Estimates, from a fitted model

# ML-estimated atomic volume Ω [Å^3]; ML-estimated bulk modulus B [GPa]; ML-estimated isotropic shear modulus [GPa]; ML-estimated Debye temperature [K]
Cs3MgP2LiO8, 16.0, 45.1, 25, 310
TbCd3As3, 25, 57, 30, 230
Ba7Na2Al6F34, 13.8, 55, 28, 340
LaCdC2O6F (space group C2/c), 12.1, 88, 34, 370
NdAuP, 21, 99, 47, 260
HBr3N2O2, 19.7, 9.0, 5.4, 150
CaPrSbO, 24, 67, 34, 270
RbCeNb4O12, 13.6, 115, 55, 420